Surrogate-model predictions

HfZrO₄ in Pc, #7, substitutional Be impurity at the Hf site paired with a substitutional Re impurity at the Hf site, ordered arrangement of the alloy atoms
functional: ML-DFT-HSE06
remark: shallow levels aren't counted
(+2/+1) level relative to the valence band maximum: 0.82 eV

4H-SiC in P63mc, Be on Si's site next to Sr on C's site
functional: ML-predicted DFT-HSE06
remark: shallow levels aren't counted
(+2/0) level relative to the valence band maximum: 0.89 eV

MgO in Fm-3m, Li on Mg's site next to S on O's site
functional: estimated DFT-HSE06
remark: shallow levels aren't counted
(+1/0) level relative to the valence band maximum: 1.18 eV

C in Fd-3m, Ni migration by the vacancy mechanism, diamond-cubic, on C's site, paired with a vacancy of C, charge +2
functional: estimated DFT-r2SCAN
migration barrier: 7.41 eV